Machine-learning estimates, not calculations

Task: estimate the ML-predicted HSE06 result for the Mo_Zr substitutional defect adjacent to one Ca atom in place of a host Zr atom in m-ZrO2.
Answer: binding energy (attraction positive) for Ca_Zr(0) + Mo_Zr(+2) → Ca_Zr–Mo_Zr(+2) 0.28 eV

Q: What does surrogate HSE06 give for a complex of S in place of one O atom and a Be_i interstitial in HfZrO4 (Pc) (an ordered alloy)?
A: The pair binding energy at total charge -3 is 0.6 eV.

Q: What does ML-predicted HSE06 give for an extra, interstitial H atom paired with a Li interstitial in 3C-SiC?
A: The binding energy evaluated at the valence band's top is -0.11 eV.

Q: What does ML-predicted HSE06 give for the Cl_O-In_Al pair in α-Al2O3 (R-3c)?
A: The energy released by the reaction Cl_O(+1) + In_Al(-2) → Cl_O–In_Al(-1) is 1.83 eV.